Machine-learning estimates, not calculations

[ML-HSE06] theta-Al2O3 in C2/m, Na on Al's site next to interstitial O: stabilization energy of the pair in Na_Al(0) + O_i(0) → Na_Al–O_i(0) = 2.18 eV